Estimates, from a fitted model

For each compound: ML-estimated melting point [K]; ML-estimated total thermal conductivity [W/m·K]; ML-estimated volume per atom [Å³]; ML-estimated Young's modulus E [GPa]
I₂Te is 544, 0.85, 40.2, 19.4
tungsten tetrachloride (WCl₄) is 610, 3.70, 24.2, 27.1
K3LaCl6 (Fm-3m) is 971, 1.10, 33.2, 20.3
ReI₄N is 579, 1.21, 34.0, 21.0
RbB is 950, 10.7, 33.1, 18.0
Ni₈Ga₄₁ intermetallic is 612, 37.5, 16.20, 118
K2MgGe4.25Ti0.75O12 is 1378, 2.08, 13.70, 113
ordered Ba₀.₇₅Ca₀.₂₅F₂ is 1494, 2.63, 17.66, 73
SiGeS3 is 877, 2.61, 23.2, 34.3
thallium tin triiodide (TlSnI₃) is 575, 0.300, 40.0, 20.4
Li3Ta3TiO11 is 1601, 2.02, 10.79, 195
Na₃MnInGa₂S₇ is 1096, 1.32, 23.1, 41.2
Pd₃As₂S₂ (C2/m) is 929, 9.6, 17.95, 60
LaIn₂ intermetallic is 1544, 8.8, 28.3, 84
Na₂₀H₁₀F₇NO₆Se₄ is 794, 1.78, 15.22, 36.1
potassium copper chloride (K₂CuCl₄) (Pnma) is 657, 1.15, 26.9, 19.9
RhH9C3 is 340, 3.68, 8.84, 22.3
Li2NiPd2 is 1086, 101, 13.12, 94
GeO₃ is 708, 7.1, 14.02, 64
neodymium yttrium oxide (Nd₁.₇₄Y₀.₂₆O₃) (Ia-3) is 2411, 4.85, 16.74, 145
ScTc₂ intermetallic is 2170, 20.8, 16.89, 129
cesium iridium bromide (Cs₂IrBr₆) is 783, 0.58, 33.5, 14.7
V₅Sn₃ intermetallic is 1624, 5.7, 16.74, 152
cobalt chloride (Co₃Cl) is 1222, 16.5, 14.13, 96
cesium samarium chloride (Cs₃SmCl₆) is 1111, 0.62, 38.9, 18.3
IrAl₂ intermetallic is 1880, 51, 14.83, 250
SiAu is 958, 34.0, 17.62, 106
Tm₂₆In₉Ni₈ intermetallic is 1278, 8.9, 24.3, 86
rubidium gadolinium bromide (Rb₃GdBr₆) is 977, 0.72, 39.2, 17.2
EuMg intermetallic is 978, 19.0, 33.9, 34.3
Li2Sn2Te2Se is 903, 0.70, 26.4, 37.1
BaBi₄ intermetallic is 847, 7.4, 34.3, 36.1